Approximate values: calculated results with some random noise added.

Within the approximate HSE06 + SOC approximation, the E_c(GaP0.125Sb0.875) - E_c(In0.5625Ga0.4375P0.5Sb0.5) for In0.5625Ga0.4375P0.5Sb0.5/GaSb0.875P0.125, (001) orientation, at the in-plane lattice constant of InAs takes the value about 0.11 eV.
For a system consisting of Ge/Si0.28125Ge0.65625Sn0.0625, (001) orientation, at the in-plane lattice constant of Ge, the approximate HSE06 + SOC E_c(Si0.28125Ge0.65625Sn0.0625) - E_c(Ge) is -0.18 eV.
For AlSb/InAs, (110) orientation, at the in-plane lattice constant of GaSb, the E_c(InAs) - E_c(AlSb) expected from approximate HSE06 + SOC is about -1.4 eV.
Applied to InP0.3125As0.6875/Ga0.1875In0.8125As, (001) orientation, at the in-plane lattice constant of InAs0.6875P0.3125, approximate HSE06 + SOC gives the E_c(In0.8125Ga0.1875As) - E_c(InAs0.6875P0.3125) as -0.32 eV.
In this work, the E_c(InP) - E_c(Zn0.5Cd0.25Mg0.25S0.25Se0.4375Te0.3125) for Zn0.5Cd0.25Mg0.25S0.25Se0.4375Te0.3125/InP, (110) orientation, at the in-plane lattice constant of InP (remark: this method failed a lab check: barrier for electrons) at the approximate HSE06 + SOC level is about -0.23 eV.
When Zn0.25Cd0.75S0.75Se0.25/ZnS0.125Se0.5Te0.375, (001) orientation, at the in-plane lattice constant of InP is treated with approximate HSE06 + SOC, the E_c(ZnS0.125Se0.5Te0.375) - E_c(Zn0.25Cd0.75S0.75Se0.25) is 0.9 eV.
When Al0.8125Ga0.1875P/AlP on Al0.6875Ga0.3125P(001) is treated with approximate HSE06 + SOC, the E_c(AlP) - E_c(Al0.8125Ga0.1875P) is -0.06 eV.
The approximate HSE06 + SOC prediction for the E_c(In0.6875Al0.3125As0.0625Sb0.9375) - E_c(InAs0.1875Sb0.8125) of InSb0.8125As0.1875/In0.6875Al0.3125As0.0625Sb0.9375, (001) orientation, at the in-plane lattice constant of InAs0.1875Sb0.8125 (remark: a layer has next to no gap) is 0.59 eV.
For Sn0.0625Ge0.9375/Ga0.875In0.125As, (110) orientation, at the in-plane lattice constant of Ge (remark: this method failed a lab check: barrier for electrons), the E_c(In0.125Ga0.875As) - E_c(Ge0.9375Sn0.0625) expected from approximate HSE06 + SOC is about 0.0 eV.
Note on ZnTe0.4375S0.5625/ZnSe0.8125S0.1875, (001) orientation, at the in-plane lattice constant of GaAs: E_c(ZnS0.1875Se0.8125) - E_c(ZnS0.5625Te0.4375) with approximate HSE06 + SOC is -0.26 eV.
What does approximate HSE06 + SOC give for the E_c(Ge) - E_c(In0.3125Al0.1875Ga0.5P) of In0.3125Al0.1875Ga0.5P/Ge, (110) orientation, at the in-plane lattice constant of Ge (remark: this method failed a lab check: barrier for electrons)? -0.2 eV.
Going by approximate HSE06 + SOC, the E_c(Al0.125Ga0.875P0.6875Sb0.3125) - E_c(ZnS0.375Se0.3125Te0.3125) for ZnS0.375Se0.3125Te0.3125/Al0.125Ga0.875P0.6875Sb0.3125 on GaAs(110) (remark: this method failed a lab check: barrier for electrons) should be 0.02 eV.
What does approximate HSE06 + SOC give for the E_c(Si) - E_c(Si0.4375Ge0.5625) of Ge0.5625Si0.4375/Si, (110) orientation, at the in-plane lattice constant of Si? -0.19 eV.
If approximate HSE06 + SOC is used for In0.6875Al0.3125As/InAs0.25P0.75 on InP(110), the resulting E_c(InAs0.25P0.75) - E_c(In0.6875Al0.3125As) is about 0.12 eV.
The E_c(Sr0.5Ca0.5Hf0.25Sn0.75O3) - E_c(AgTa0.75Nb0.25O3) that approximate dielectric-dependent hybrid + SOC assigns to AgNb0.25Ta0.75O3/Sr0.5Ca0.5Hf0.25Sn0.75O3, (001) orientation, at the in-plane lattice constant of SrTiO3 (remark: this method failed a lab check: barrier for electrons) is about 1.39 eV.
